ML estimates for materials that may not exist.

Crystal & Symmetry & Theory & Result \\
\hline
CeNaO$_2$ & I4$_1$/amd & ML-r2SCAN+U and HSE06 & electronic dielectric constant 3.56 \\
Nd3FeO6 & Cmc21 & ML-HSE06 & electronic dielectric constant 4.02 \\
Ba3Ga4O9 & P-1 & ML-r2SCAN0 & electronic dielectric constant 2.96 \\
In$_3$NaNp$_2$S$_{12}$Sc$_4$ & Fmm2 & ML-r2SCAN & r2SCAN-calculated ε$_{inf}$ 8.1 \\
Al$_8$Ga$_4$Hg$_3$P$_4$Sb$_8$Se$_3$ & R3m & ML-r2SCAN & electronic dielectric constant 10.9 \\
Mg2Zn14Hg3Br38 & P-1 & ML-r2SCAN & r2SCAN-calculated ε$_{inf}$ 3.50 \\
Sr2RhSe3F & P21/c & ML-PBEsol+U & electronic dielectric constant 9.5 \\
Ca$_2$Cu$_2$Te$_3$ & P-3m1 & ML-r2SCAN & electronic dielectric constant 8.3 \\